compound, symmetry, system, method, remark, result
amorphous Te0.72Hf0.22Nb0.06O2.03, -, -, ML-r2SCAN with HSE06's shift, a learned potential made the glass; this method failed a lab check, predicted Tauc band gap 3.7 eV
MnTiO3, "Cmcm, no. 63", at 300 K, ML-r2SCAN+U, -, isotopically pure lattice thermal conductivity 6 W/(m·K)
NiMg2, I222, (010) surface, an ML model of the study of adsorption in HSE06+D4 (starting from r2SCAN's structures), -, E_ads(H) from HSE06+D4 -0.7 eV
Rb2Cu2TiS4, P42/mcm, -, ML-DFT-r2SCAN, -, εs 8